Output of a DFT surrogate for possibly hypothetical materials:

formula & functional & valence band step from the substrate to the film [eV] \\
\hline
MgGeO₃(110) (C2/c)/GeSe(111) (Fm3̄m) & ML-r2SCAN+rVV10 with HSE06 band edges & -4.18 \\